| Compound | Symmetry | Functional | Remark | Estimated least direct gap slope with log volume [eV] |
|---|---|---|---|---|
| CrFeNdCaO6 | Pc, monoclinic | ML-r2SCAN+U | 4f levels left out | 0.71 |
| Mg2Al2TeSe4 | Cmcm | ML-r2SCAN+rVV10 | - | -0.69 |
| MgInGaTeSe2S | Imm2 | ML-r2SCAN+rVV10 | - | -2.11 |
| V3N2Cl5 | Immm, orthorhombic | ML-r2SCAN+U | - | 0.17 |
| SnB2O4 | C2/c | ML-r2SCAN+rVV10 | - | 1.18 |
| MnZn2S3 | Cc, monoclinic | ML-r2SCAN | - | -2.44 |
| MgLi3S6O24 | R3, rhombohedral | ML-r2SCAN+U | - | 0.03 |
| LiAlReN11 | Pnma | ML-r2SCAN | - | 0.53 |